Approximate values from a learned model for real and hypothetical materials (not calculations)

ML-r²SCAN run on melt-quenched amorphous Si0.65Ca0.26Al0.09Ox (remark: a learned potential made the glass) finished: estimated bandgap energy with band tails included = 4.47 eV
ML-r²SCAN run on amorphous Al65Si20Mg15 oxide (remark: a learned potential made the glass) finished: estimated bandgap energy with band tails included = 4.14 eV